Estimates for ideal, clean interfaces

formula	theory	remark	work of separation W_sep [J m-2]
Ca3SnO (100) covered by AlSb (110)	surrogate r2SCAN+rVV10	-	0.9
BaCO3 (100) covered by CdO (100)	surrogate r2SCAN+rVV10	-	0.58
GdScO3 (001) covered by SiGe (110)	surrogate r2SCAN+rVV10	-	1.99
TiN (100) covered by Co2Al9 (001)	surrogate r2SCAN+rVV10	-	1.97
Ga (010) deposited on β-silicon nitride-type Si3N4 (10−10)	surrogate r2SCAN+rVV10	this method failed its lab check	1.78
Cu2SiSe3 (010) covered by Ir (110)	surrogate r2SCAN+rVV10	this method failed a lab check: work of separation	3.11
Fm-3m Al(111) on R-3m Th3N4(0001)	surrogate r2SCAN+rVV10	this method failed a lab check: work of separation	1.38
Rh(001) on TaB(101) (CrB structure)	surrogate r2SCAN+rVV10	this method has passed no lab check, and failed one on pairs that react	5.21
Fd-3m ZnCr2O4(100) on Pm-3m BaSnO3(110)	surrogate r2SCAN+rVV10	-	2.1
RbO (011) covered by BaAg2 (011)	surrogate r2SCAN+rVV10	this method failed a lab check: work of separation	0.5
Pm-3m ScPd3(111) on Pm-3m SrMnO3(111)	surrogate r2SCAN+rVV10	this method failed a lab check: work of separation	2.72
Pnma Pt2Ge3(100) on P4/nmm TaMoN(001)	surrogate r2SCAN+rVV10	-	1.98